Crystal; Method; Remark; Young's modulus [GPa]
non-crystalline Si-C (19 at.% C, balance Si, mass density 2.130 g cm⁻³); ML-r2SCAN+rVV10; a learned potential made the glass; 109
non-crystalline Te0.39As0.32Ge0.29; ML-r2SCAN+rVV10; a learned potential made the glass; 26.1